Rough figures, taken from calculations and perturbed at random.

The approximate r2SCAN+rVV10 functional places the work of separation for C2/c Ta2O5(100) on P3121 Se(10-10) at about 0.65 J/m2.
According to approximate r²SCAN, the double donor level (+2/+1) above Ev for the C–N complex (CB–NB) in h-BN (P6₃/mmc) equals about 0.5 eV.
Result for the C–O complex (C(Si)–Oᵢ) in 4H-SiC (remark: C_Si–O_i can rearrange into a lower defect; at or just beyond a band edge in HSE06), approximate r²SCAN level, transition level (0/-2) above Ev: 3.14 eV.
In the approximate HSE06 description of Sc on Hf's site next to Sr on Hf's site in HfO2 (Pca21), the complex binding energy (neutral pair from neutral constituents, isolated defects minus complex) is about 0.15 eV.
The value we adopt for the approximate r2SCAN (VASP, unrelaxed, k points: 2) shift in the Schottky barrier for electrons of B for Si in plane 2 (site 1, with 4 Si as neighbours) at a contact of amorphous Ti0.50Si0.50 on Si, sample 14 is 0.28 eV.
As for the InAlP (In content 37.5%)/GaAsP (P content 37.5%) interface, strained to GaAs (001), the barrier height for holes going from In₀.₃₇₅Al₀.₆₂₅P to GaAs₀.₆₂₅P₀.₃₇₅ with approximate HSE06 + spin-orbit coupling comes out at -0.8 eV.
With exchange and correlation described by approximate r2SCAN with HSE06 band edges, the Schottky barrier Φn for a ScSi contact on Si(111), with segregated Al (remark: this method failed its lab check) is about 0.8 eV.
[approximate r²SCAN] The metastable double donor level (+2/+1) above Ev for Ge on Al's site next to interstitial H in wurtzite AlN (P63mc) is about 3.5 eV.
Within approximate r²SCAN, the E_seg,min for lanthanum in cobalt at 650 K comes to about -3.28 eV.
For reference, the approximate HSE06 double donor level (+2/+1) above Ev for Hf on In's site next to a vacancy of In in bixbyite In2O3 (Ia-3) (remark: Hf_In–v_In(+2) can rearrange into a lower defect; the host may rearrange around Hf_In–v_In(+2); the host may rearrange around Hf_In–v_In(+1)) is about 0.32 eV.
With approximate r²SCAN, the unrelaxed work of separation for a crystalline TaTi electrode on Al₂O₃, with 7 O/nm² at the interface (remark: a learned potential made the glass) is about 2.08 J/m2.
Approximate r2SCAN+rVV10 with HSE06 band edges predicts the barrier height for electrons going from PtSeS to Mo₀.₅W₀.₅S₂ for the 2D heterostructure Mo₀.₅W₀.₅S₂/PtSeS to be 0.31 eV.
The work of separation obtained with approximate r2SCAN+rVV10 for PrSF(001) covered by ScAl₃(100) (remark: this method failed a lab check: work of separation) is 1.83 J/m2.
